- CaHfZn4 (space group #191): ML-r2SCAN density 6.93 g/cm3
- YSnTe3SeN (space group #111): ML-vdW-DF-cx density 6.07 g/cm3
- ONi4In (space group #12): ML-r2SCAN density 8.68 g/cm3
- ErPdSn3 (space group #107): ML-r2SCAN density 8.60 g/cm3